According to ML-r²SCAN, Zn3Ni on amorphous SiO2 (remark: a learned potential made the glass) has a unrelaxed work of separation of 0.15 J/m². At the ML-r²SCAN level, Pt on amorphous SiO2 (remark: a learned potential made the glass) shows a unrelaxed work of separation of 0.38 J/m². At the ML-r²SCAN level, the crystalline RuTi/ZrO2 interface (remark: a learned potential made the glass) shows a unrelaxed work of separation of 3.98 J/m². At the ML-r²SCAN level, the Mo3Ti/HfSiO4 interface (remark: a learned potential made the glass) shows a unrelaxed work of separation of 2.07 J/m². According to ML-r²SCAN, the crystalline Tc/ZrO2 interface (remark: a learned potential made the glass) has a unrelaxed work of separation of 2.41 J/m². At the ML-r²SCAN level, the crystalline Pt3ZrC4/ZrO2 interface (remark: a learned potential made the glass) shows a unrelaxed work of separation of 2.18 J/m². At the ML-r²SCAN level, the MgV/HfO2 interface (remark: a learned potential made the glass) shows a unrelaxed work of separation of 1.95 J/m². According to ML-r²SCAN, the Ba3Ni/SiO2 interface (remark: a learned potential made the glass) has a unrelaxed work of separation of 2.54 J/m².